Task: estimate the ML model of a learned potential result for Sr$_{0.45}$Si$_{0.43}$La$_{0.12}$O$_{1.49}$ glass.
Answer: density 3.97 g/cm³

Task: estimate the ML model of a learned potential result for Si$_{0.55}$La$_{0.45}$O$_{1.78}$ glass.
Answer: density 4.31 g/cm³

Q: What does an ML model of a learned potential give for silicon aluminum yttrium oxynitride glass (Si$_{0.62}$Al$_{0.32}$Y$_{0.06}$O$_{1.385}$N$_{0.284}$)?
A: The density is 2.74 g/cm³.

Q: What does an ML model of a learned potential give for S$_{0.55}$Ge$_{0.32}$Si$_{0.13}$ glass?
A: The density is 2.78 g/cm³.

Task: estimate the ML model of a learned potential result for S$_{0.6}$As$_{0.28}$Ga$_{0.12}$ glass.
Answer: density 3.10 g/cm³

Task: estimate the ML model of a learned potential result for silicon magnesium oxynitride glass (Si$_{0.88}$Mg$_{0.12}$O$_{0.979}$N$_{0.6}$).
Answer: density 2.65 g/cm³

Task: estimate the ML model of a learned potential result for amorphous As54Al26Ti14Y6 oxide.
Answer: density 3.54 g/cm³

Task: estimate the ML model of a learned potential result for lanthanum silicon oxynitride glass (La$_{0.58}$Si$_{0.42}$O$_{0.965}$N$_{0.497}$).
Answer: density 5.14 g/cm³

Task: estimate the ML model of a learned potential result for amorphous Ge66Sc21Y13 oxide.
Answer: density 3.87 g/cm³

Q: What does an ML model of a learned potential give for amorphous Si55Sr34Ti11 oxynitride with 22% N?
A: The density is 3.40 g/cm³.

Q: What does an ML model of a learned potential give for Si$_{0.63}$Mg$_{0.37}$O$_{1.63}$ glass?
A: The density is 2.46 g/cm³.

Task: estimate the ML model of a learned potential result for amorphous Si37Sr36La27 oxide.
Answer: density 4.41 g/cm³

Task: estimate the ML model of a learned potential result for Se$_{0.86}$S$_{0.14}$ glass.
Answer: density 3.79 g/cm³

Task: estimate the ML model of a learned potential result for S$_{0.54}$As$_{0.28}$Ge$_{0.18}$ glass.
Answer: density 3.00 g/cm³

Task: estimate the ML model of a learned potential result for yttrium silicon oxynitride glass (Y$_{0.62}$Si$_{0.38}$O$_{0.953}$N$_{0.491}$).
Answer: density 4.45 g/cm³

Q: What does an ML model of a learned potential give for Se$_{0.37}$Ge$_{0.24}$Te$_{0.22}$Si$_{0.17}$ glass?
A: The density is 4.16 g/cm³.